| Crystal | Symmetry | System | Functional | Remark | Result |
|---|---|---|---|---|---|
| Ba9Mg2PdAu6 intermetallic | P-42m, #111 | - | ML-DFT-r2SCAN | - | shear modulus of elasticity 11 GPa |
| BaNiSi3 (barium nickel silicide) | I-4m2, #119 | - | ML-DFT-r2SCAN | - | ΔH_f -0.3 eV atom⁻¹ |
| Sc4Fe3Co3Pt2 intermetallic | Pmmm, #47 | - | ML-DFT-r2SCAN | - | K_0 137 GPa |
| LiLu2CuSe4 (lithium lutetium copper selenide) | Cm, #8 | - | ML-DFT-r2SCAN | - | static ε_r 14 |
| BaNaMn2N4 (barium sodium manganese nitride) | Pm, #6 | - | ML-r2SCAN+U | without LO-TO splitting | top zone-centre optical mode 838 cm^-1 |
| C14H21BrO3 | P21, #4 | V_C | ML-r2SCAN with HSE06 band edges | further charges may be stable | (+/0) charge transition level above the VBM 0.5 eV |
| LaPd4CuSb2 (lanthanum palladium copper antimonide) | R-3m, #166 | - | ML-DFT-r2SCAN | - | ΔH_f -0.6 eV atom⁻¹ |
| ThNi2Si2 (thorium nickel silicide) | I4/mmm, #139 | (001) facet | ML-DFT-r2SCAN | - | H2O adsorption energy (r2SCAN) -0.9 eV |
| amorphous Ga–Ca–O–N (34.3 at.% Ga, 9.7 at.% Ca, 46 at.% O and 10.1 at.% N) | - | - | ML-r2SCAN+rVV10 | a learned potential made the glass | density 4.7 g/cm³ |
| R3m GeTe(11-20) on P4/nmm TmOI(001) | - | - | ML-r2SCAN+rVV10 with HSE06 band edges | 4f levels left out | E_v(GeTe) - E_v(TmOI) 2.0 eV |
| Rh4Be3Ga intermetallic | P4/mmm, #123 | (211) facet | ML-DFT-r2SCAN | - | γ_surf 2.5 J m⁻² |
| amorphous GeAsTe (atomic ratio Ge:As:Te = 26:24:50) | - | - | ML-r2SCAN+rVV10 | a learned potential made the glass | elastic modulus (E) 23 GPa |
| Ti2Cu3Pt3 intermetallic | P63/mmc, #194 | - | ML-DFT-r2SCAN | - | room-temperature resistivity 32 uOhm cm |
| As2CaS6Si | P1, #1 | - | ML-r2SCAN+rVV10 | - | estimated bandgap energy 2.2 eV |
| In14P9V6W3Zr6 | Pmc21, #26 | - | ML-DFT-r2SCAN | - | shear modulus of elasticity 61 GPa |
| W2B3 (tungsten boride) | Cmcm, #63 | (151) facet | ML-DFT-r2SCAN | - | WF 4.6 eV |
| LiV3O8 (lithium vanadium oxide) | P21/m, #11 | at 300 K | ML-DFT-r2SCAN | - | isotopically pure lattice thermal conductivity 3.1 W/m·K |
| BiCa3CuO12Ti3 | P1, #1 | - | ML-DFT-r2SCAN | - | shear modulus of elasticity 78 GPa |
| AuSn–GaN(10-10) interface | - | - | ML-DFT-r2SCAN | - | γ_int 1.3 J m⁻² |
| CdCu2GeS2Se2 | Fmm2, #42 | Sb_Ge | ML-DFT-HSE06 | further charges may be stable | (+/0) charge transition level above the VBM 0.9 eV |
| Mn2Pd5Zn intermetallic | Cmmm, #65 | (010) facet | ML-DFT-r2SCAN | - | NH3 adsorption energy (r2SCAN) -0.7 eV |
| Mg3Mn3O18Si2Ti4 | P21/c, #14 | - | ML-r2SCAN+U | - | K_0 144 GPa |
| amorphous Si48Al29Mg23 oxide | - | - | ML-DFT-HSE06 | a learned potential made the glass | estimated electronic band gap taking tail states into account 5.5 eV |
| SrBi2O4(100) on PdSb2(100) | - | - | ML-r2SCAN+rVV10 | this method failed a lab check | ideal work of separation 0.3 J m⁻² |